A fitted model's guesses (not first-principles results):

Ba4Ni3O9 in P321, no. 150 was studied in ML-r2SCAN+U, where its birefringence at 589 nm equals 0.189.

CrFS in P63mc, no. 186 was studied in ML-r2SCAN+rVV10 shifted to the HSE06 gap, where its birefringence at 589 nm equals 0.58.

KBiBeSe3 in C2, no. 5 was studied in ML-r2SCAN+rVV10 shifted to the HSE06 gap, where its birefringence at 589 nm equals 0.61.

K2Mg2BiSb in P4mm was studied in ML-r2SCAN shifted to the HSE06 gap+SOC, where its birefringence at 589 nm equals 0.181.